Learned estimates of DFT results (not first-principles results)

According to ML-r²SCAN, CaMgSi2O6 (C2/c) has a bulk modulus divided by modulus of rigidity of 1.65.
According to ML-r²SCAN, LaBe2 (P6_3/mmc) has a zero-point energy of 47.2 meV atom⁻¹.